A fitted model's guesses

Q: What does ML-HSE06+SOC give for InP0.9375Sb0.0625/GaAs0.875P0.125 on GaSb(001) (remark: this method failed a lab check)?
A: The electron barrier from the first layer into the second is -0.15 eV.

Task: estimate the ML-HSE06+SOC result for Al0.0625Ga0.9375As0.5625Sb0.4375/In0.8125Ga0.1875P on In0.25Al0.75As(001) (remark: this method failed a lab check).
Answer: electron barrier from the first layer into the second -0.20 eV

Task: estimate the ML-HSE06+SOC result for the AlGaAs (Al fraction 0.6875)–In₀.₆₈₇₅Al₀.₀₆₂₅Ga₀.₂₅As₀.₃₇₅P₀.₆₂₅ heterointerface, coherently strained to (001)-oriented GaAs₀.₆₂₅P₀.₃₇₅ (remark: this method failed a lab check).
Answer: electron barrier from the first layer into the second -0.29 eV

Task: estimate the ML-HSE06+SOC result for the In₀.₉₃₇₅Al₀.₀₆₂₅As₀.₆₂₅P₀.₃₇₅–MgSe heterointerface, coherently strained to (001)-oriented InAs (remark: this method failed a lab check).
Answer: electron barrier from the first layer into the second 1.09 eV